Estimates for ideal, clean interfaces

P4/mmm Sr2Nb5O9(001) on Pm-3m ZrIr3(111); estimated r2SCAN+rVV10; work of separation per unit area: 2.2 J/m2
cubic La (100) with a NiSb₂ (010) overlayer; estimated r2SCAN+rVV10; work of separation per unit area: 2.3 J/m2